Learned estimates of DFT results for known or invented materials

Q: What does ML-r2SCAN give for Ti3Nb on top of HfSiO4 (remark: a learned potential made the glass)?
A: The rigid work of separation is 3.11 J m⁻².

Task: estimate the ML-r2SCAN result for orthorhombic PtNbMoHfB5 in Cmcm.
Answer: formation enthalpy -0.74 eV/atom

Task: estimate the ML-r2SCAN result for orthorhombic Ga2PtY in Cmcm (remark: without LO-TO splitting).
Answer: highest-frequency Γ mode without LO–TO splitting 218 cm-1

Q: What does ML-r2SCAN+rVV10 give for a PtSn2 (111)/Au (110) stack, coincidence cell 2 (remark: this method failed a lab check)?
A: The interfacial work of separation is 1.81 J m⁻².